Pa3ZnSb5 (P3m1) | ML-r²SCAN | lattice vibrational free energy at 100 K 11.7 meV per atom
Ho(OH)2Cl (P21/m) | ML-r2SCAN+rVV10 shifted to the HSE06 gap | ideal solar cell efficiency η (thickness L = 0.5 μm, direct absorption) 0.0 %
Heusler ErPd2In | ML-r²SCAN | L* (CIELAB colour) 78.1
Mg3BN3 (P4/mmm), boron-site beryllium, in the growth that favours it most | ML-r2SCAN with HSE06 band edges (remark: further charges may be stable) | defect formation energy ΔHD,q (q = 0, EF = EV) 0.87 eV
Y4Os2AuSn (R-3m) | ML-r²SCAN | interband ε2 at 0.5 eV 68
CaBiO2Br (Cmcm) | ML-r2SCAN shifted to the HSE06 gap+SOC | estimated optical absorption onset relative to Eg 0.333 eV
ZrRh6Ta5 (Cmmm) | ML-r²SCAN | reflectance (λ = 550 nm) 55.9 %
C14H28CrN2O12 (P-1) | ML-r2SCAN+U+rVV10 | estimated Eg^dir 2.14 eV
BaCaPd2Ga2 (P-3m1) | ML-r²SCAN | ε′(633 nm) -9.0
MnFeCo2AsRh2O11 (P1) | ML-r2SCAN+U | Debye temperature θD 547 K
Cu6TaNbS8 (P-4m2) | ML-r²SCAN | integrated molar absorption coefficient of the strongest IR band 443 km/mol
CaYMg4 (F-43m) | ML-r²SCAN | volume-normalised absorption cross-section of a small spherical particle in water over 400–700 nm 28.6 μm²/μm³
Rh2Sn–ZnSe(001) interface | ML-r2SCAN with HSE06 band edges (remark: this method failed a lab check) | p-type Schottky barrier height 1.04 eV
Sr2ScTaIn8 (I-4m2) | ML-r²SCAN | reflectance R(λ_dip) 53.8 %
Be8VTeO10 (Cm) | ML-r2SCAN+U | lattice vibrational free energy at 298 K 89 meV per atom
Ca2Cu4In3Au (P-4m2) | ML-r²SCAN | reflectance (λ = 650 nm) 79.7 %